Estimates, from a fitted model

Slide 4: La2Ga3W at a glance
ML-estimated specific resistance: 150 μΩ cm

entry: Si5Pd6 | ML-estimated room-temperature resistivity | 40.0 μΩ·cm

Worth remembering: Ce2Ga8Ag2Pt has an ML-estimated room-temperature resistivity of 44 microhm-centimetres.